Approximate values from a learned model for materials that may not exist (not first-principles results).

Si13As2Te71Se14 glass (at.%) was studied in ML-r²SCAN+D3 (remark: a learned potential made the glass), where its formation energy per atom equals 0.03 eV per atom.